Predictions of a model fitted to DFT for real and hypothetical materials.

* monolayer BiOBr on Os(0001): ML-r2SCAN+rVV10 unrelaxed work of adhesion 0.5 J m-2